Estimates, from a fitted model

# ML-estimated E_g [eV]; ML-estimated melting point [kelvins]; ML-estimated thermal conductivity κ [W/(m K)]
N₃WY 2.02, 1886, 7.4
KCeSeZr₀.₀₄S₀.₉₆ 2.21, 1688, 1.61
Sr₀.₇Ba₀.₃La₂Se₄ 2.13, 1840, 0.97
BiF₃O₃Pb₃ 3.21, 1014, 0.77
Gd1.8Pr0.2S3 2.32, 1896, 1.20
CdKSb 0.33, 1027, 1.64
La₂S₁₀SrTi₃ 0.88, 1470, 0.64
C₂NiSb₂Se₂ 0.85, 851, 4.62
K₂Mg₀.₉Sr₀.₁C₂O₆ 6.62, 1065, 2.40
PbTe₀.₄₆₇₅Hg₀.₀₈₂₅Se₀.₃₅S₀.₁ (Fm3̄m, no. 225) 0.37, 1069, 0.62
Sr₂MnSi₁.₈Ge₀.₂S₆O 3.52, 1342, 1.19
MnRb₂SiTe₄ 1.69, 970, 0.75
AgGeLiNd₂S₆ 2.50, 1329, 0.81
InTl₀.₀₈Ag₀.₉₂S₂ 1.99, 1153, 0.84
Ge₂NiO₆Sr 3.70, 1742, 3.31
CuAl₀.₂₂Ga₀.₇₈Te₂ 1.42, 1113, 3.99
Fe₁.₈₅Co₀.₁₅O₃ 2.09, 1695, 8.6
Br₄Pb₃S₂Zn 2.42, 838, 0.420
Cs₂AgBi₀.₁₅Sb₀.₈₅Br₆ 2.14, 802, 0.364
Ga0.9In1.1Se3 2.11, 1125, 1.01
Re₁.₈₈Pt₀.₁₂P₅ 0.44, 1867, 10.6
Cs₂.₈₅Rb₀.₁₅Bi₂Cl₉ 3.15, 901, 0.302
Se₄Yb₂Zn (Fd3̄m, no. 227) 1.80, 1562, 1.66
copper strontium tin selenide (SrCu₂SnSe₄) 1.59, 1094, 0.86
Sm3SbO7 4.56, 2291, 1.69
CsCu 2.35, 566, 4.07
Na2FeCuS4 1.14, 922, 2.22
LaNaTe2 2.33, 1447, 1.58
GeS₆Te₂ 1.89, 650, 1.46
FeN₂Si 2.00, 1913, 17.6
Cu₃S₃Tm 1.62, 1421, 1.30
Ag₂S₂Se₂SiZn 2.68, 1133, 0.406